compound & symmetry & method & small-sphere absorption in water over the 400–700 nm range [μm²/μm³] \\
\hline
orthorhombic ErCoAl$_{4}$ & Pmma, orthorhombic & ML-r²SCAN & 11 \\
rhombohedral Ca$_{2}$Y$_{4}$V$_{7}$Cu$_{4}$Ru & R-3m, rhombohedral & ML-r²SCAN & 16 \\
Sm2Pt4Ga3Sn & P-4m2 & ML-r²SCAN & 23 \\
monoclinic Sn$_{2}$IrRu$_{2}$PtRh$_{2}$ & Cm, monoclinic & ML-r²SCAN & 11 \\